These calculated values have been blurred a little, so none is exact.

Question: For diffusion of interstitial beryllium in AlN (q = +2) (remark: The lowest form's or the saddle's largest moves, in the smaller cell and then in HSE06, add up to over 0.8 Å, so HSE06's value is less sure), what is the energy barrier for migration within the (0 0 1) plane in approximate DFT-HSE06? Answer: about 0.95 eV.
Modelling diffusion of interstitial tin in BAs (#216, zinc-blende, q = +2) (remark: r2SCAN's barrier changed by +1.13 eV from the smaller supercell to the larger, so it may not be converged in the cell's size; In r2SCAN the search met a form with two or more host atoms on other elements' sites, 2.9 eV under the path's top) with approximate DFT-HSE06, one finds that the 3D migration barrier is about 2.63 eV.
If you need the energy barrier for migration within the (0 0 1) plane for diffusion of the Si_{La}-Va_{La} complex in La2O3 (#164, hexagonal, q = -2) (remark: The lowest form's or the saddle's largest moves, in the smaller cell and then in HSE06, add up to over 0.8 Å, so HSE06's value is less sure), approximate DFT-r2SCAN gives about 2.1 eV.
Approximate DFT-HSE06 predicts the migration barrier along [0 0 1] for Hf migration by the interstitial mechanism in Si3N4 (P63/m, β-phase, charge +2, unpaired electrons: 2) to be 0.53 eV.
Turning to diffusion of interstitial copper in MoS2 (#194, bulk 2H, q = +1), the approximate DFT-r2SCAN energy barrier for migration within the (0 0 1) plane amounts to 0.60 eV.
For diffusion of interstitial nickel in MgO (q = 0), we find the approximate DFT-HSE06 3D migration barrier to be about 0.52 eV.
What does approximate DFT-r2SCAN give for the 3D migration barrier of H migration by the interstitial mechanism in GaSb (F-43m, zinc-blende, charge -1)? about 1.1 eV.
Question: For diffusion of the Si_{Zn}-Va_{Zn} complex in ZnSe (q = 0), what is the 3D migration barrier in approximate DFT-HSE06? Answer: 2.34 eV.
The migration barrier along [0 0 1] that approximate DFT-HSE06 assigns to Au migration by the interstitial mechanism in HfO2 (Pca21, polar orthorhombic, charge -1) (remark: In r2SCAN a form with the displaced host atom further from the guest, or the host further rearranged, lies up to 0.1 eV below the lowest compact form) is 1.7 eV.
For reference, the approximate DFT-HSE06 energy barrier for migration within the (0 0 1) plane for diffusion of interstitial argon in AlN (q = 0) (remark: r2SCAN's barrier changed by +0.46 eV from the smaller supercell to the larger, so it may not be converged in the cell's size) is 1.08 eV.
The short answer is that the approximate DFT-HSE06 migration barrier along [0 0 1] for diffusion of interstitial arsenic in HfSiO4 (#141, zircon-type, q = -1) is 0.8 eV.
Based on approximate DFT-HSE06, the 3D migration barrier for Mo migration by the interstitial mechanism in SiC (F-43m, 3C, charge 0) is estimated at 2.5 eV.
Checked the approximate DFT-r2SCAN migration barrier along [0 1 0] for diffusion of interstitial iron in InGaZnO4 (#10, ordered crystalline, q = +3, unpaired electrons: 5) and got about 1.19 eV.
Question: For diffusion of the As_{C}-Va_{C} complex in C (#227, diamond-cubic, q = -1) (remark: r2SCAN's barrier changed by -0.77 eV from the smaller supercell to the larger, so it may not be converged in the cell's size), what is the 3D migration barrier in approximate DFT-HSE06? Answer: 8.95 eV.
When diffusion of interstitial lithium in CdTe (q = +1) is treated with approximate DFT-HSE06, the 3D migration barrier is 0.8 eV.
